Crystal & Method & n-type barrier height [eV] \\
\hline
Ta(110) on BaF2(110) (fluorite structure) & ML-r²SCAN+rVV10 with HSE06 band edges & 2.29 \\
Cr(110) on top of LaGaO3(120) & ML-r²SCAN+rVV10 with HSE06 band edges & 1.78 \\
Co(0001) on top of BaF2(111) & ML-r²SCAN+rVV10 with HSE06 band edges & 3.29 \\
Pt3Sn(111) on top of baddeleyite-structured ZrO2(111) & ML-r²SCAN+rVV10 with HSE06 band edges & 1.85 \\